C36H36N2O3Be in C2 by ML-r²SCAN+rVV10 shifted to the HSE06 gap -> onset of direct absorption at 1 per μm 3.45 eV
SrBi2ZrO6 in R3 by ML-r²SCAN shifted to the HSE06 gap -> onset of direct absorption at 1 per μm 4.27 eV
Rb2InGaSb2H2 in Pmm2 by ML-r²SCAN shifted to the HSE06 gap -> onset of direct absorption at 1 per μm 1.34 eV
Ge2N3H in P4/nmm by ML-r²SCAN shifted to the HSE06 gap -> onset of direct absorption at 1 per μm 4.25 eV
Ba2TeF2 in P-62m by ML-r²SCAN+rVV10 shifted to the HSE06 gap -> onset of direct absorption at 1 per μm 3.26 eV
GeSiON2 in P21 by ML-r²SCAN shifted to the HSE06 gap -> onset of direct absorption at 1 per μm 6.05 eV
Rb3Ca2LaO6 in Pc by ML-r²SCAN shifted to the HSE06 gap -> onset of direct absorption at 1 per μm 4.01 eV
EuFeTeO6 in P-31c by ML-r²SCAN+U+rVV10 shifted to the HSE06 gap -> onset of direct absorption at 1 per μm 2.48 eV